Surrogate-model predictions for real and hypothetical materials (not simulated directly)

ML-r²SCAN predicts that the (113) surface of AgPd2Ca (space group P4/mmm, No. 123) has a surface energy σ of 1.06 J m-2. ML-r2SCANh gives Hg2Cd3ZnP12 (space group P2_12_12_1, No. 19) an εs of 13.1. ML-r²SCAN gives CaAg on GaSb(001) an interfacial energy per unit area (γ_int) of -1.15 J m-2. ML-r²SCAN predicts that Co9TaErSi5Ge (space group P-6m2, No. 187) has a plasma energy of 2.10 eV. ML-r2SCAN+U predicts that MnLuF6 (space group I4/mmm, No. 139) has an effective mass of electrons of 1.45 m_0. ML-r²SCAN predicts that glassy 26.6Y2O3–30.4SiO2–29.1SrO–13.9TiO2 (mol%) (remark: a learned potential made the glass) has an energy of formation (E_form) of -3.43 eV/atom. ML-r2SCAN+rVV10 with HSE06 band edges predicts that V3B2 (201) deposited on MgI2 (0001) (remark: this method failed a lab check) has an n-type Schottky barrier height of 0.94 eV. ML-r2SCAN+U predicts that KCrSe2O8 (space group C2/m, No. 12) has a bulk modulus B0 of 35.3 GPa. ML-HSE06 + spin-orbit coupling gives the interface of In0.1875Ga0.8125As0.3125Sb0.6875 with In0.125Al0.5Ga0.375Sb, coherently strained to (110)-oriented GaSb (remark: this method failed a lab check) a conduction band offset of the second layer with respect to the first layer of 0.83 eV. ML-HSE06 gives LiBa3SbO6 (space group R-3c) an ε_inf of 3.54. ML-HSE06 predicts that ZnCaAs2 (space group Pnma, No. 62) has an estimated band-gap energy of 0.00 eV. ML-r2SCAN+rVV10 gives P4/mmm TaCo(101) on R-3c Al2O3(01-12) (remark: this method failed a lab check) a W_sep of 2.09 J m-2. ML-r2SCAN with HSE06's shift predicts that glassy Hf0.77Ta0.23O1.264N0.568 (remark: a learned potential made the glass; this method failed a lab check) has an estimated Tauc gap of 3.49 eV. ML-r²SCAN gives SrLa5TiZn2Co (space group P1) a formation energy from the elements of -0.06 eV/atom. ML-r²SCAN gives NbYF6 (space group Fm-3m, No. 225) (at 300 K) a phonon thermal conductivity of the isotopically pure crystal of 2.90 W/(m K). ML-RPBE gives the (112) surface of Cu2IrZr (space group I4/mmm, No. 139) an adsorption energy of atomic hydrogen at the GGA-RPBE level of -0.57 eV.